None of the values below was calculated or measured; each is a machine-learned estimate of what the named method would yield. Some random noise has been added.

In this work, the defect-defect binding energy for Au at an interstitial site immediately neighbouring a single Cr interstitial in GaAs (remark: all defects neutral) at the surrogate HSE06 level is 0.78 eV.
Using surrogate HSE06, we find that the binding energy (separated minus paired, all defects neutral) for the 1NN complex of one Cl atom in place of a host P atom with a vacancy on the P sublattice in zinc-blende GaP is about 1.7 eV.
For the pair binding energy of Br occupying one N site and the Pd interstitial on neighbouring sites in Si3N4 (remark: all defects neutral), surrogate HSE06 yields 0.3 eV.
This section concerns a single Cr atom replacing Mo immediately neighbouring a single Ag interstitial in bulk 2H-MoS2, whose neutral-state binding energy in surrogate HSE06 is 0.8 eV.
Here the pair dissociation energy (energy needed to split the neutral pair into isolated neutral defects) for the first-neighbour pair formed by Ge occupying one W site and an empty Se lattice site in bulk 2H-WSe2 is given by surrogate HSE06 as 1.2 eV.
For Si on the O sublattice and the Ga_Ti substitutional defect in adjacent positions in the rutile TiO2 lattice, the surrogate HSE06 pair stabilization energy (energy saved by combining two neutral defects into a neutral complex) is about 1.2 eV.
For the Bi-on-O substitution paired with C substituting for O at nearest-neighbour distance in CeO2, surrogate HSE06 gives the binding energy (separated minus paired, all defects neutral) as 1.44 eV.
Here the pairwise binding energy for a pair of adjacent defects in rutile TiO2 comprising interstitial C and a single O interstitial (remark: all defects neutral) is given by surrogate HSE06 as 2.01 eV.
For an interstitial Cr atom and a vacancy left by a missing Ga atom in adjacent positions in the zinc-blende GaSb lattice, surrogate HSE06 gives the binding energy (cost of moving the two defects far apart, all species neutral) as about 2.38 eV.
[surrogate HSE06] The defect-pair binding energy (all species neutral, positive for attraction) for a single Y atom replacing Ti and Nb at an interstitial site in adjacent positions in the SrTiO3 (I4/mcm) lattice is about 4.0 eV.
Estimated defect-pair binding energy (all species neutral, positive for attraction) for a single H atom replacing O and substitutional Cu on the La site side by side in La2O3 (surrogate HSE06): about 1.38 eV.
This section concerns the 1NN complex of interstitial F with the Hf interstitial in WS2 (P63/mmc), whose neutral-state binding energy in surrogate HSE06 is 2.2 eV.
